Estimates, from a fitted model

As discussed, the ML-estimated C12 of Au0.28Fe0.72 intermetallic is 69 GPa.

As discussed, the ML-estimated shear modulus of SbCaRh is 34.3 gigapascals.

As discussed, the ML-estimated fundamental band gap of the thallium aluminum indium telluride TlAl0.78In0.22Te2 is 1.1 electron-volts.

As discussed, the ML-estimated elastic constant C44 of Ga8Sn3Te3Pb2S14 is 22.3 gigapascals.